Estimates for ideal, clean interfaces

* P63/mmc NiSb(10-10) on P-6m2 NbN(10-10): ML-r²SCAN+rVV10 interface separation energy 0.68 J/m^2